Estimates for ideal, clean interfaces

Sr(001)–baddeleyite-type HfO2(111) interface by surrogate r²SCAN+rVV10 (remark: this method failed a lab check: a work of adhesion's change between two substrates) -> work of separation 0.9 J/m²
RuB2(110) covered by ScB12(100) by surrogate r²SCAN+rVV10 -> work of separation 3.3 J/m²
Sr4P2O(110) covered by Ge(111) by surrogate r²SCAN+rVV10 -> work of separation 1.1 J/m²
Fd-3m Si(100) on P21/m Bi2In4S9(001) by surrogate r²SCAN+rVV10 -> work of separation 1.7 J/m²
RbTbSe2(10-11) covered by ZrAl3(001) by surrogate r²SCAN+rVV10 (remark: this method failed a lab check: work of separation) -> work of separation 0.6 J/m²
TbZn(100) covered by Co2Si(100) by surrogate r²SCAN+rVV10 -> work of separation 4.5 J/m²
P4/mbm Mo3B2(110) on P-6m2 WC(10-10) by surrogate r²SCAN+rVV10 -> work of separation 5.5 J/m²
P42/mnm MoO2(100) on C2/c Bi2Se3O10(100) by surrogate r²SCAN+rVV10 (remark: this method failed a lab check: work of separation) -> work of separation 0.5 J/m²
LiB3O5(100) covered by Li2Se(110) by surrogate r²SCAN+rVV10 -> work of separation 0.7 J/m²
cubic GeTe(110) covered by ScNiBi(100) by surrogate r²SCAN+rVV10 -> work of separation 1.4 J/m²
Mo3Si(111) covered by Ta(110) by surrogate r²SCAN+rVV10 -> work of separation 4.6 J/m²
ZnSnP2(110) covered by LiPd(10-10) by surrogate r²SCAN+rVV10 (remark: this method failed a lab check: work of separation) -> work of separation 2.4 J/m²